1. PtLi2Cl6 (2L): ML-r²SCAN+rVV10 (remark: this method failed a lab check) W_sep 0.220 J m-2
2. ScOCl (2L): ML-r²SCAN+rVV10 (remark: this method failed a lab check) W_sep 0.209 J m-2
3. PdSSe (2L): ML-r²SCAN+rVV10 (remark: this method failed a lab check) W_sep 0.408 J m-2
4. bilayer NbCoTe4: ML-r²SCAN+rVV10 (remark: this method failed a lab check) W_sep 0.365 J m-2